Estimates for ideal, clean interfaces

hexagonal molybdenum diselenide (0001) deposited on tetragonal AlGaAs₂(001) [zincblende (100)] was studied in ML-r2SCAN+rVV10, where its work per unit area to separate the interface into two free surfaces equals 0.3 J m⁻².